These calculated values have been blurred a little, so none is exact

wurtzite AlN in P63mc, Sc substituting for Al directly beside S substituting for N; approximate HSE06 (remark: at or just beyond a band edge in HSE06); CBM-referenced depth of ε(0/-1) 0.19 eV
polar orthorhombic HfO2 in Pca21, substitutional C on the O sublattice; approximate HSE06 (remark: the host may rearrange around C_O(+4)); transition level below conduction band (+4/+3) 2.52 eV
zinc-blende GaP in F-43m, missing P atom beside a Te_P substitution; approximate HSE06 (remark: Te_P–v_P can rearrange into a lower defect); distance of the +2/0 level below the conduction band 1.16 eV
wurtzite GaN, Zn in place of one Ga atom; approximate HSE06; 0/-1 transition level relative to the CBM (downward) 2.81 eV
α-Al2O3, nearest-neighbor pair of a V_Al vacancy and substitutional Mg on the Al sublattice; approximate HSE06 (remark: Mg_Al–v_Al can rearrange into a lower defect); distance of the -1/-2 level below the conduction band 6.43 eV
4H-silicon carbide, vanadium dopant on a Si site neighboring a Cl dopant on a C site; approximate HSE06; E$_{c}$ − ε(+/2+) 0.73 eV
hexagonal La2O3, nearest-neighbor pair of Si on the La site and N at an O site; approximate HSE06 (remark: N_O–Si_La(+6) may not be converged; N_O–Si_La(+5) may not be converged); +6/+5 transition level relative to the CBM (downward) 4.15 eV
α-quartz SiO2, As at a Si site paired with a vacancy on the O site; approximate HSE06 (remark: the host may rearrange around As_Si–v_O(+1)); +1/0 level below the conduction band minimum 2.17 eV
monoclinic ZrO2 in P21/c, Ca_Zr substitution paired with Y on the Zr site; approximate HSE06 (remark: the host may rearrange around Ca_Zr–Y_Zr(0); the host may rearrange around Ca_Zr–Y_Zr(-1)); energy of the 0/-1 transition below the conduction band bottom 4.13 eV
rhombohedral perovskite LaAlO3, N substituting for O paired with Sr on the La site; approximate HSE06; +3/+2 level below the conduction band minimum 4.87 eV
bixbyite Y2O3, single Si atom replacing Y adjacent to Ge at a site normally held by Y; approximate HSE06; +2/0 level below the conduction band minimum 2.86 eV
beta-Ga2O3, Mg on Ga's site next to N on O's site; approximate HSE06 (remark: Mg_Ga–N_O(+1) is lower with its parts further apart; Mg_Ga–N_O(+1) has rearranged away from the named sites; the host may rearrange around Mg_Ga–N_O(+1)); E_C − ε(+1/0) 2.2 eV